Please note that all values here are machine-learned estimates of the indicated method's results, not actual calculations or measurements. Some random noise has been added.

Modelling the Sn_Al substitutional defect and substitutional Cl on the O site in adjacent positions in the α-Al2O3 lattice with estimated HSE06, one finds that the neutral binding energy (referenced to the two isolated neutral defects, positive if pairing is favoured) is 0.58 eV.
System: a complex of the Nb interstitial and Cr at an interstitial site at nearest-neighbour separation in monoclinic HfO2; functional: estimated HSE06; pair dissociation energy (energy needed to split the neutral pair into isolated neutral defects): about 0.8 eV.
For reference, the estimated HSE06 neutral binding energy (referenced to the two isolated neutral defects, positive if pairing is favoured) for the first-neighbour pair formed by an empty N lattice site and the Ga_B substitutional defect in bulk hexagonal BN is 4.1 eV.
Within estimated HSE06, the pair dissociation energy (energy needed to split the neutral pair into isolated neutral defects) for substitutional Sr on the Hf site paired with Nb at a site normally held by Hf at nearest-neighbour distance in polar orthorhombic HfO2 comes to about 5.55 eV.
The binding energy (drop in energy from two distant neutral defects to one neutral pair) for the nearest-neighbour pair of a single Si atom replacing O and one N atom in place of a host O atom in hexagonal La2O3, according to estimated HSE06, is 1.6 eV.
For a system consisting of the H-on-S substitution paired with substitutional As on the S site at nearest-neighbour distance in bulk 2H-MoS2, the estimated HSE06 pair binding strength (energy by which the neutral pair lies below its separate neutral constituents) is 0.7 eV.
Estimated HSE06 predicts the pairwise binding energy for the Te-on-As substitution immediately neighbouring a single P atom replacing As in zinc-blende AlAs (remark: all defects neutral) to be 0.8 eV.
The value we adopt for the estimated HSE06 binding energy (cost of moving the two defects far apart, all species neutral) of the Bi-on-O substitution immediately neighbouring S at a site normally held by O in SiO2 is -0.5 eV.
Within the estimated HSE06 approximation, the neutral complex binding energy for the first-neighbour pair formed by a vacant O site and an interstitial O atom in Hf0.5Zr0.5O2 in hafnia's polar orthorhombic form, with Hf and Zr in alternate (001) planes takes the value 7.7 eV.
If estimated HSE06 is used for the 1NN complex of the Ag interstitial with the Sc interstitial in monoclinic ZrO2, the resulting binding energy (drop in energy from two distant neutral defects to one neutral pair) is 0.0 eV.
